{"formula": "ZrSn3F10", "sg": "Cmcm", "case": "(130) surface", "xc": "ML-r2SCAN", "surface energy [J/m2]": 0.26}
{"formula": "Cd1 Cu2 Ge1 S3 Se1(010)", "sg": "P1, no. 1", "xc": "ML-r2SCAN", "surface energy [J/m2]": 0.46}
{"formula": "Cu2Sr2C2O7", "sg": "P-31m", "case": "(10-10) surface", "xc": "ML-r2SCAN", "surface energy [J/m2]": 0.47}
{"formula": "CaRhSi", "sg": "P213", "case": "(110) surface", "xc": "ML-r2SCAN", "surface energy [J/m2]": 1.16}
{"formula": "Ag3 C1 Hf5(11-22)", "sg": "P63/mcm, no. 193", "xc": "ML-r2SCAN", "surface energy [J/m2]": 1.83}
{"formula": "LiAg7Cr8Hf8S32", "sg": "Fmm2", "case": "(110) surface", "xc": "ML-r2SCAN", "surface energy [J/m2]": 0.64}
{"formula": "Al2 Ni3(105)", "sg": "I4/mmm, no. 139", "xc": "ML-r2SCAN", "surface energy [J/m2]": 1.87}
{"formula": "Bi1 F5 La2 O2(031)", "sg": "Pnma, no. 62", "xc": "ML-r²SCAN+rVV10", "surface energy [J/m2]": 0.77}
{"formula": "MgNiAs", "sg": "Fd-3m", "case": "(110) surface", "xc": "ML-r²SCAN+rVV10", "surface energy [J/m2]": 1.19}
{"formula": "C4 K1 Mo3(0001)", "sg": "P-3m1, no. 164", "xc": "ML-r2SCAN", "surface energy [J/m2]": 0.36}
{"formula": "Au9 Ba8 Ca4 S3(10-1)", "sg": "Pm, no. 6", "xc": "ML-r2SCAN", "surface energy [J/m2]": 0.47}
{"formula": "LaNi3B", "sg": "Pm-3m", "case": "(211) surface", "xc": "ML-r²SCAN+rVV10", "surface energy [J/m2]": 1.57}
{"formula": "N3 Zn5(10-11)", "sg": "P63/mmc, no. 194", "xc": "ML-r2SCAN", "surface energy [J/m2]": 0.87}
{"formula": "zinc difluoride(010)", "sg": "Cm, no. 8", "xc": "ML-r²SCAN+rVV10", "surface energy [J/m2]": 0.70}
{"formula": "Cs1 Mg1 Te3 Y1(041)", "sg": "Cmcm, no. 63", "xc": "ML-r²SCAN+rVV10", "surface energy [J/m2]": 0.40}
{"formula": "Ge2 Ir1 La8(201)", "sg": "C2/m, no. 12", "xc": "ML-r2SCAN", "surface energy [J/m2]": 0.78}
{"formula": "Ca2 Cu1 Sn2(110)", "sg": "C2/m, no. 12", "xc": "ML-r2SCAN", "surface energy [J/m2]": 0.78}
{"formula": "Cu4 Ni1(231)", "sg": "I4/m, no. 87", "xc": "ML-r²SCAN+rVV10", "surface energy [J/m2]": 2.20}
{"formula": "Ba1 Li1 O6 Sn1 Ta1(201)", "sg": "P42/mmc, no. 131", "xc": "ML-r2SCAN", "surface energy [J/m2]": 1.25}
{"formula": "Bi1 Pd4 Pt4 S1(114)", "sg": "I4/mmm, no. 139", "xc": "ML-r2SCAN", "surface energy [J/m2]": 1.01}
{"formula": "calcium orthostannate(211)", "sg": "Imma, no. 74", "xc": "ML-r2SCAN", "surface energy [J/m2]": 1.15}
{"formula": "Al1 Cr2 V2(001)", "sg": "I4/mmm, no. 139", "xc": "ML-PBEsol", "surface energy [J/m2]": 2.42}
{"formula": "Mg2 S4 Se1 Zn3(001)", "sg": "Cm, no. 8", "xc": "ML-r2SCAN", "surface energy [J/m2]": 0.60}
{"formula": "Fe2B13", "sg": "C2/m", "case": "(31-3) surface", "xc": "ML-r2SCAN", "surface energy [J/m2]": 2.02}